# Estimates from a network trained on simulations (not calculations)

Sr2TlGaSe5 in Cmc21, (010) surface, from the bulk band edges | ML-r2SCAN+rVV10 | ionisation energy 6.1 eV
tetragonal Mg₃SnSe₄ (magnesium tin selenide) in I4̄2m, (101) face, from the bulk band edges | ML-r2SCAN+rVV10 | ionisation energy 5.1 eV